Compound; Space group; Method; Reflectance (dip in reflectance) [%]
Ca2Pd4InAs3; P-4m2; ML-DFT (r2SCAN); 26
CaTiMn2; #225; ML-DFT (r2SCAN); 40
Zr3Se2S2; #12; ML-r²SCAN+rVV10; 21
HfPdCd; #189; ML-DFT (r2SCAN); 48
CaLaFeSn; #30; ML-DFT (r2SCAN); 44
GaBiP4; C2/m; ML-r²SCAN+rVV10; 42
CaZr3ZnPt; P-6m2; ML-DFT (r2SCAN); 48
La2HfPt4Ag3; #115; ML-DFT (r2SCAN); 42
Mg2Cu7Al12; #174; ML-DFT (r2SCAN); 70
Sr3Ir4Al4; #217; ML-DFT (r2SCAN); 32
ZrPdAg4; #191; ML-DFT (r2SCAN); 46
TaInAsSe; P3m1; ML-r²SCAN+rVV10; 34